# Predictions of a model fitted to DFT for real and hypothetical materials

At the ML-r2SCAN+U level, Ag2FeMnO4 in P2/m, monoclinic shows a stiffness coefficient c11 of 205 GPa.
According to ML-r2SCAN meta-GGA, Sr6CuIn2N in Pmn21, orthorhombic has a stiffness coefficient c11 of 52 GPa.
According to ML-r2SCAN meta-GGA, Cr6ON3 in P1, triclinic has a stiffness coefficient c11 of 299 GPa.
According to ML-r2SCAN meta-GGA, As3IrCr4 in P4/mmm has a stiffness coefficient c11 of 189 GPa.
According to ML-r2SCAN meta-GGA, Fe5GaSi in P4/mmm, tetragonal has a stiffness coefficient c11 of 211 GPa.
At the ML-r2SCAN meta-GGA level, Ni3HgCd2 in I41/amd, tetragonal shows a stiffness coefficient c11 of 169 GPa.
At the ML-r2SCAN meta-GGA level, SiSrPd4In2 in P-6m2, hexagonal shows a stiffness coefficient c11 of 155 GPa.
At the ML-r2SCAN meta-GGA level, Ir3B2 in P4/mbm, tetragonal shows a stiffness coefficient c11 of 481 GPa.
At the ML-r2SCAN meta-GGA level, La2RhPt3Ga4 in P-4m2, tetragonal shows a stiffness coefficient c11 of 172 GPa.
According to ML-r2SCAN meta-GGA, As3Sb in Fm-3m has a stiffness coefficient c11 of 146 GPa.
At the ML-r2SCAN meta-GGA level, Mo2FB2 in Pmm2 shows a stiffness coefficient c11 of 443 GPa.
At the ML-r2SCAN meta-GGA level, Er3NS3 in Pnma, orthorhombic shows a stiffness coefficient c11 of 129 GPa.
According to ML-r2SCAN+rVV10, La6Y3Sc3Sb14As2 in Pm has a stiffness coefficient c11 of 111 GPa.
According to ML-r2SCAN+rVV10, Y4PtTe3 in Cmmm, orthorhombic has a stiffness coefficient c11 of 114 GPa.
At the ML-r2SCAN meta-GGA level, La2RuPd8 in P4/mmm, tetragonal shows a stiffness coefficient c11 of 187 GPa.
According to ML-r2SCAN meta-GGA, YNiGa4 in Cmcm has a stiffness coefficient c11 of 175 GPa.
At the ML-r2SCAN+rVV10 level, C6H15N3OAs2 in P-3, trigonal shows a stiffness coefficient c11 of 29 GPa.
At the ML-r2SCAN meta-GGA level, SmCr2 in P63/mmc, hexagonal shows a stiffness coefficient c11 of 96 GPa.
At the ML-r2SCAN+rVV10 level, La5Nb3V6Te25 in C2/m, monoclinic shows a stiffness coefficient c11 of 66 GPa.
At the ML-r2SCAN meta-GGA level, Yb4MgPd in F-43m shows a stiffness coefficient c11 of 56 GPa.
At the ML-r2SCAN+U level, Ca3Cr2Sb5F30 in I-42m shows a stiffness coefficient c11 of 64 GPa.
At the ML-r2SCAN+rVV10 and r2SCAN level, La2BaP4 in Fdd2, orthorhombic shows a stiffness coefficient c11 of 102 GPa.
According to ML-r2SCAN+U and HSE06, BaCu2V2O8 in P-1, triclinic has a stiffness coefficient c11 of 130 GPa.
At the ML-r2SCAN meta-GGA level, Ti6PtIr in I4/mmm, tetragonal shows a stiffness coefficient c11 of 231 GPa.